AuNiMg₂ErO₆ [Pnnm] | ML-DD-r²SCANH (remark: 4f levels left out) | predicted band gap Eg: 3.4 eV
Au₂Sr₄BaO₈ [I4/mmm], vanadium at the Sr position | ML-r²SCAN with HSE06 band edges (remark: further charges may be stable) | (0/+) donor level above the valence band: 1.8 eV
Sn₁₈MgSr₉CO₃₀ [Cm], (010) slab | ML-r²SCAN | valence band maximum below the vacuum level: 4.3 eV
Sc₂CaGeC [Cmcm], (112) slab | ML-r²SCAN | hydrogen adsorption energy calculated with the r²SCAN functional: -1.2 eV